Output of a DFT surrogate for known or invented materials (not first-principles results).

Crystal & Space group & Case & Theory & Remark & Result \\
\hline
MnCaO$_{2}$ & R$\bar{3}$m, #166 & - & ML-r2SCAN+U and HSE06 & - & electronic dielectric constant 3.85 \\
ThWSe$_{4}$ & Cmm2, #35 & - & ML-r2SCAN and r2SCAN+rVV10 & - & static relative permittivity 14.6 \\
V$_{2}$MgO$_{4}$ & P2$_{1}$/c, #14 & neutral O vacancy defect, O-rich & ML-r2SCAN+U & - & formation energy E$_{f}$ 6.05 eV \\
film of amorphous DyTbO$_{3}$ on monolayer WSe$_{2}$ & - & - & ML-r2SCAN with hybrid band edges & a learned potential made the glass; this method failed a lab check; 4f levels left out & CBO (DyTbO$_{3}$ minus WSe$_{2}$) 2.58 eV \\
Ir(001) on YF3(111) (β-YF3 structure) & - & - & ML-r2SCAN+rVV10 with HSE06 band edges & - & n-SBH 4.84 eV \\
CoPtC$_{6}$N$_{6}$ & Fm$\bar{3}$m, #225 & - & ML-r2SCAN & - & conduction-band effective mass 6.8 m_0 \\
Zn$_{10}$Mg$_{5}$SrS$_{16}$ & Cmm2, #35 & - & ML-r2SCAN, without spin-orbit coupling, over all directions & - & conduction-band effective mass 0.256 m_0 \\
Mo & Im$\bar{3}$m, #229 & isolated Ba impurity & ML-r2SCAN & - & E$_{sol}$ relative to the pure solute element 6.23 eV \\